orthorhombic LiOH in Pnma, #62 by ML-r2SCAN -> static dielectric constant κ 5.78
tetragonal Pt$_5$Pb$_3$ in P4$_2$/mnm, #136, (101) face by ML-r2SCAN -> E$_{surf}$ 0.75 J/m²
orthorhombic Sr$_2$InSbS$_5$ in Cmc2$_1$, #36 by ML-r²SCAN+rVV10 -> conduction-band effective mass 0.42 m_0
amorphous Ga9Ti72Se19 by ML-r²SCAN+rVV10 (remark: a learned potential made the glass) -> per-atom formation energy -0.53 eV/atom
InAs/Zn$_{0.4375}$Cd$_{0.5625}$S$_{0.6875}$Te$_{0.3125}$, (110) orientation, at the in-plane lattice constant of GaP$_{0.375}$Sb$_{0.625}$ by ML-HSE06 + SOC (remark: this method failed a lab check) -> conduction-band offset (Zn$_{0.4375}$Cd$_{0.5625}$S$_{0.6875}$Te$_{0.3125}$ minus InAs) 0.42 eV
orthorhombic MgSnAsP in I2$_1$2$_1$2$_1$, #24 by ML-HSE06 -> predicted band-gap energy 1.73 eV
rhombohedral La$_3$Rh$_7$Pt$_2$ in R$\bar{3}$m, #166, (0001) face by ML-r2SCAN -> E$_{vac}$ − E$_F$ 2.65 eV
amorphous Si$_{0.54}$Mg$_{0.23}$Ti$_{0.23}$O$_{1.77}$ by ML-r²SCAN+rVV10 (remark: a learned potential made the glass) -> elastic modulus 84 GPa